Predictions of a model fitted to DFT for possibly hypothetical materials.

With ML-r2SCAN+rVV10, we obtain for amorphous potassium aluminum hafnium oxide (K0.48Al0.42Hf0.1O1.07) (remark: a learned potential made the glass) a dens. of 3.37 g/cm^3.